triclinic Ca₅Lu₂ZnNi₃Ge₉ in #1 was studied in ML-r2SCAN meta-GGA, where its bulk modulus B equals 74 GPa.